Estimates from a network trained on simulations for possibly hypothetical materials

When MgBe2P2 (P-3m1) (at 300 K) is calculated with ML-DFT-r2SCAN, the κ_lat without phonon-isotope scattering is 14.5 W/m-K.

We ran ML-DFT-r2SCAN on Y2WO6 (P2/c) (temperature: 300) and found that its isotope-pure κ_ph at room temperature, averaged over directions (BTE, r2SCAN) is 5.0 W/m-K.

When Mg4CdSe4S (Imm2, no. 44) is calculated with ML-DFT-r2SCAN, the isotope-pure κ_ph at room temperature, averaged over directions (BTE, r2SCAN) is 9.4 W/m-K.

When HfBaSi2O7 (C2, no. 5) (at T = 300 K) is calculated with ML-DFT-r2SCAN, the κ_lat without phonon-isotope scattering is 4.8 W/m-K.